# ML estimates for known or invented materials

When HfZn2 on Ge(001) is calculated with ML-r2SCAN, the interfacial energy is 0.47 J/m2.
When the AlN(000-1)–CaSi interface is calculated with ML-r2SCAN, the interfacial energy is 1.65 J/m2.
We ran ML-r2SCAN on the GaSb(110)–Pb interface and found that its interfacial energy is 0.44 J/m2.
We ran ML-r2SCAN on the Cd2SeTe(001)–Zr2Pd interface and found that its interfacial energy is -0.28 J/m2.
We ran ML-r2SCAN on the AlN(000-1)–LaGe interface and found that its interfacial energy is 1.70 J/m2.
When PdPb2 on β-Ga2O3(001) is calculated with ML-r2SCAN, the interfacial energy is 1.31 J/m2.
When Nb5Si3 on SiGe(110) is calculated with ML-r2SCAN, the interfacial energy is 1.38 J/m2.
When the GaN(0001)–TiSi2 interface is calculated with ML-r2SCAN, the interfacial energy is 0.84 J/m2.
We ran ML-r2SCAN on the ZnS(110)–TaPd2 interface and found that its interfacial energy is 1.09 J/m2.
We ran ML-r2SCAN on the 3C-SiC(001)–SnP3 interface and found that its interfacial energy is 1.41 J/m2.
We ran ML-r2SCAN on the O-terminated diamond(110)–ZrRh3 interface and found that its interfacial energy is -0.43 J/m2.
When the ZnO(10-10)–ScSb interface is calculated with ML-r2SCAN, the interfacial energy is -2.55 J/m2.
We ran ML-r2SCAN on the F-terminated diamond(110)–TiAl interface and found that its interfacial energy is -3.25 J/m2.
When Y2In on SiGe(001) is calculated with ML-r2SCAN, the interfacial energy is -0.88 J/m2.
We ran ML-r2SCAN on the c-BN(001)–Ni2In interface and found that its interfacial energy is 4.21 J/m2.
When the O-terminated diamond(110)–SrGe interface is calculated with ML-r2SCAN, the interfacial energy is -1.38 J/m2.